As2O5 (Pnma)
functional: ML-DD-r²SCANH
estimated Eg: 5.36 eV

PbS (Cmcm), interstitial B
functional: an ML model of the study of a defect (r²SCAN+rVV10, against HSE06's band edges)
remark: further charges may be stable
ΔEf of the defect at midgap under optimal growth conditions for its formation: 1.07 eV

La3CoGe3 (Imm2)
functional: ML-r2SCAN
shear elastic modulus: 32.4 GPa

ScCrC2 (P63/mmc), (10-10) surface
functional: ML-r2SCAN
vacuum work function: 3.46 eV